Estimated by a model fitted to DFT

formula & space group & system & functional & remark & result \\
\hline
2H-WS2 & P63/mmc & Ta at a W site next to an extra, interstitial Cu atom & ML-HSE06 & - & complex binding energy, Ta_W(-1) + Cu_i(+1) → Ta_W–Cu_i(0) 0.64 eV \\
AlAs & - & N_As bound to a nearest-neighbour As vacancy with charge -1, zinc-blende & ML-estimated r2SCAN & - & migration barrier 2.61 eV \\
zincite (ZnO) & - & Na_i interstitial beside hafnium in place of one zinc atom & ML-estimated HSE06 & shallow levels aren't counted & +3/+2 thermodynamic level (from VBM) 2.51 eV \\
monoclinic ZrO2 & P21/c & W occupying one Zr site as a nearest neighbour of an interstitial Fe atom & ML-predicted HSE06 & - & association energy for W_Zr(0) + Fe_i(0) → W_Zr–Fe_i(0) 0.39 eV \\
SiC & - & interstitially diffusing Ti [0], 3C & surrogate r2SCAN & - & migration barrier 2.18 eV \\
diamond cubic Si & - & one Cu atom in an interstitial position in the first coordination shell of a vacant Si site & surrogate HSE06 & - & binding energy (positive if they attract) (between neutral defects) 2.01 eV \\
rhombohedral LaAlO3 & - & Be_La-H_i pair & estimated HSE06 & - & binding energy for Be_La(-1) + H_i(-1) → Be_La–H_i(-2) 1.14 eV \\
ceria (CeO2) & Fm-3m & Ag on Ce's site next to Be on Ce's site & ML-HSE06 & shallow levels aren't counted & -3/-4 thermodynamic level (from VBM) 1.81 eV \\